Estimated by a model fitted to DFT

{"compound": "Pnma SrNbO3(100) on I4mm Pb2ZrTiO6(100) [perovskite (110)]", "method": "estimated r2SCAN+rVV10", "remark": "this method failed a lab check: work of separation", "interface separation energy [J/m^2]": 2.06}
{"compound": "cubic KZnF3(110)/orthorhombic HfGeTe4(010) junction", "method": "estimated r2SCAN+rVV10", "interface separation energy [J/m^2]": 0.29}